Values estimated by a neural network (not first-principles results):

formula; symmetry; functional; mean plasma frequency [eV]
Si1 Ti1; Pnma, orthorhombic; ML-r²SCAN, from the Fermi surface; 2.46